Machine-learning estimates, not calculations

Pm-3m SrTl(110) on I41/a BaAu2O4(110) by ML-r2SCAN+rVV10 (remark: this method failed a lab check: work of separation) → ideal work of separation (W_sep) 2.93 J m⁻²
Pm-3m HfIr3(100) on I4/m Nb5Se4(110) by ML-r2SCAN+rVV10 → ideal work of separation (W_sep) 2.89 J m⁻²
HfIr3(100)/MgGeP2(100) by ML-r2SCAN+rVV10 (remark: this method failed a lab check: work of separation) → ideal work of separation (W_sep) 4.03 J m⁻²
Sb(0001)/BaMoO3(111) by ML-r2SCAN+rVV10 → ideal work of separation (W_sep) 1.38 J m⁻²
Pm-3m PdCu3(111) on Fm-3m K2Pt(111) by ML-r2SCAN+rVV10 (remark: this method failed a lab check: work of separation) → ideal work of separation (W_sep) 1.45 J m⁻²
Si3Ge(110) [diamond structure (100)]/Ge(100) by ML-r2SCAN+rVV10 → ideal work of separation (W_sep) 1.75 J m⁻²
TaSe3(001)/Li2Se(110) by ML-r2SCAN+rVV10 (remark: this method failed a lab check: work of separation) → ideal work of separation (W_sep) 0.34 J m⁻²
PtSn2(110)/V3S(100) by ML-r2SCAN+rVV10 → ideal work of separation (W_sep) 2.31 J m⁻²